Neural-network predictions for materials that may not exist (not calculations).

compound & symmetry & case & method & remark & result \\
\hline
LiSi2C2 & R-3m & - & ML-HSE06 & - & estimated E_g 1.65 eV \\
Ga15Ge8TaO32 & No. 1 & - & ML-HSE06 & - & estimated E_g 1.71 eV \\
FeCa2SrNa3H11 & No. 164 & - & ML-r2SCAN & - & high-frequency relative permittivity 3.54 \\
CuY2Ge2 & No. 200 & - & ML-r2SCAN & - & Drude plasma energy ħΩ_p 2.47 eV \\
Pt3Sc4Sb4 & No. 115 & single Sb ↔ Pt site swap, charge: 0 & ML-r2SCAN & - & total energy change on exchanging the positions of two nearby atoms 3.38 eV \\
SnK2As2 & No. 72 & - & ML-r2SCAN and r2SCAN+rVV10 & - & high-frequency relative permittivity 6.18 \\
β-Al0.25In0.5Ga1.25O3/β-Al0.25Ga1.75O3 on β-Al0.5Ga1.5O3(−201) & - & - & an ML model of a dielectric-dependent hybrid with spin–orbit coupling & this method failed a lab check & ΔE_c (second layer relative to the first layer) 0.29 eV \\
Zr3Sc5 & No. 217 & - & ML-r2SCAN & - & bulk modulus K 66 GPa \\
amorphous SiO2/HfO2 with a mixed-oxide dipole layer (75% Gd, 25% Ca) & - & - & ML-r2SCAN & a learned potential made the glass; this method failed a lab check; the HfO2 is largely crystalline & ΔV_T -0.592 V \\
Au3K2RbAs2 & No. 166 & - & ML-r2SCAN+rVV10 & - & formation energy from the elements -0.55 eV per atom \\
ordered Mg0.5Zn0.5BeTe2 & No. 20 & - & ML-r2SCAN+rVV10 & - & formation energy from the elements -0.56 eV per atom \\
Tc4NbHf3(101) & No. 139 & - & ML-r2SCAN & - & surface energy σ 2.90 J m-2 \\
Si0.90625Ge0.09375/Si0.75Ge0.25 on Si0.65625Ge0.34375(001) & - & - & ML-HSE06 with spin–orbit coupling & this method failed a lab check & ΔE_c (second layer relative to the first layer) 0.14 eV \\
amorphous La81Ni13B6 oxynitride with 16% N & - & - & ML-r2SCAN & a learned potential made the glass & dielectric constant κ (static) 25.8 \\
Nb5Te4/Si(110) interface & - & - & ML-r2SCAN with HSE06 band edges & this method failed a lab check & Schottky barrier to the conduction band 0.45 eV \\
BiHf7O16 & P1 & (131) surface & ML-r2SCAN & - & ionization potential (IP) 6.21 eV \\
FeCuY2O5 & No. 157 & Si on the Fe site & ML-HSE06 & further charges may be stable & donor level (1+/0) above E_v 1.97 eV \\
Zr3Os on top of ZrO2 & - & - & ML-r2SCAN & a learned potential made the glass; this method failed a lab check & Φ_m,eff 3.68 eV \\
trigonal MgCl2(0001)/tetragonal BaTiO3(100) junction, fit 3 & - & - & ML-r2SCAN+rVV10 with HSE06 band edges & - & ΔE_v (film relative to the substrate) -1.93 eV \\
amorphous Ga0.7Sc0.3O1.5 on 4H-SiC & - & - & ML-r2SCAN with hybrid band edges & a learned potential made the glass; this method failed a lab check & electron barrier height -0.39 eV \\
Sn3ZrO8 & R-3m & interstitial O, in the growth that favours it most & ML-r2SCAN+rVV10 with HSE06 band edges & further charges may be stable & formation energy with the Fermi level at midgap 3.02 eV \\
amorphous Si93Zr7 oxynitride with 84% N & - & - & ML-r2SCAN+rVV10 & a learned potential made the glass & E-modulus 222 GPa \\
Sb & No. 166 & Au at infinite dilution & ML-r2SCAN+rVV10 & - & solution energy referenced to the solute's elemental chemical potential 0.64 eV \\
SnCs2ICl3 & No. 107 & - & ML-r2SCAN+rVV10 & without LO-TO splitting & highest phonon wavenumber at q = 0 (without LO–TO splitting) 190 1/cm \\